Every entry in this file is a machine-learned estimate of what the listed functional would return, not a calculated or measured result. Some random noise has been added.

[ML-HSE06] The pair binding energy for the P-on-Ge substitution paired with one Sc atom in place of a host Si atom at nearest-neighbour distance in SiGe, ordered as zinc blende (the real alloy is random) (remark: all defects neutral) is about 2.2 eV.
Property: pair stabilization energy (energy saved by combining two neutral defects into a neutral complex); system: SiGe, ordered as zinc blende (the real alloy is random) containing one Ga atom in place of a host Ge atom and an interstitial F atom as nearest neighbours; ML-HSE06 value: about 1.3 eV.
The ML-HSE06 result for the binding energy (neutral pair relative to its separate neutral parts, positive if bound) of the Ni interstitial next to the Co_i defect in SiGe is about 0.83 eV.
The ML-HSE06 value of the total neutral-cluster binding energy for a vacancy whose nearest neighbours include two Be and two P in Ge (Fd-3m) is 4.3 eV.
System: substitutional Sc on the Ge site as a nearest neighbour of the Co-on-Ge substitution in SiGe (F-43m); functional: ML-HSE06; neutral-state binding energy: about 1.03 eV.
Applied to O on the Si sublattice with a single Ga atom replacing Ge as its nearest neighbour in SiGe, ordered as zinc blende (the real alloy is random), ML-HSE06 gives the complex binding energy (sum of the two neutral formation energies minus that of the neutral pair) as 1.2 eV.
For the neutral-state binding energy for Nb occupying one Si site directly beside Be at a site normally held by Si in Si, the ML-HSE06 value is 1.93 eV.
Within ML-HSE06, the binding energy (separated minus paired, all defects neutral) for the nearest-neighbour pair of Hf substituting for Ge and the Zr interstitial in Ge (Fd-3m) comes to 1.39 eV.
Estimated pair binding energy for SiGe (F-43m) with substitutional Be on the Si site sitting right next to the Al_Ge substitutional defect (remark: all defects neutral) (ML-HSE06): 0.1 eV.
Next is the nearest-neighbour pair of Ca occupying one Ge site and Cr on the Ge sublattice in SiGe, ordered as zinc blende (the real alloy is random), where ML-HSE06 puts the neutral binding energy (referenced to the two isolated neutral defects, positive if pairing is favoured) at about 1.25 eV.
The ML-HSE06 data give the neutral-pair binding energy (positive when the pair is more stable than its separate neutral parts) for a substitutional Nb atom and Cr on a host lattice site side by side in Ge (Fd-3m) as about 2.0 eV.
ML-HSE06 predicts the trapping energy (energy released when the neutral cluster binds one more neutral interstitial) for Ge containing an interstitial Co atom attached to a single BV defect to be about 4.00 eV.
As for one Zn atom in an interstitial position as a nearest neighbour of a single H interstitial in SiGe, ordered as zinc blende (the real alloy is random), the neutral-pair binding energy with ML-HSE06 comes out at about 1.5 eV.
The ML-HSE06 value of the neutral-pair binding energy for germanium containing an interstitial Zn atom and the As-on-Ge substitution as nearest neighbours is -0.06 eV.
If you need the sequential binding energy (energy with which the preformed neutral cluster holds one further neutral interstitial) for the defect in Si (Fd-3m) made by adding interstitial Zr to a single Sb2V defect, ML-HSE06 gives 2.6 eV.
At the ML-HSE06 level, the pair binding energy for a defect pair in SiGe (F-43m) with a vacant Ge site next to Ni occupying one Ge site (remark: all defects neutral) is -0.2 eV.
